Estimates for ideal, clean interfaces

crystal; theory; remark; work per unit area to separate the interface into two free surfaces [J/m^2]
I4/mmm Y2BiO2(101) on P6/mmm BaAg5(10-10); estimated r²SCAN+rVV10; -; 1.22
SrNb₄O₆(001) covered by Y₅Si₃(10-10); estimated r²SCAN+rVV10; -; 2.02
Mg₃Sb₂(0001) covered by Ta₂N(0001); estimated r²SCAN+rVV10; this method failed a lab check: work of separation; 2.33
HoMg(100) covered by LuRh₂(110); estimated r²SCAN+rVV10; -; 3.65